| Crystal | Space group | Functional | Result |
|---|---|---|---|
| Hf5PtAu2 | Pbam | ML-r²SCAN | imaginary dielectric function ε_2 (interband only) at 0.5 eV 67 |
| Ba19Ga3Sn2Sb7 | Pm-3m | ML-r2SCAN+rVV10 | imaginary dielectric function ε_2 (interband only) at 3 eV 9.6 |
| SrMgAsBr | P-1 | ML-r2SCAN+rVV10 shifted to the HSE06 gap | limiting efficiency of a 0.5-micrometre-thick solar cell based on the direct absorption spectrum 7.2 % |
| Te2H6CdO6 | P-1 | ML-r2SCAN+rVV10 | conduction-band density-of-states effective mass 2.7 m_e |